compound & symmetry & theory & work function [eV] \\
\hline
Pt12V2SmLa(111) surface & P4/mmm & ML-r2SCAN & 4.26 \\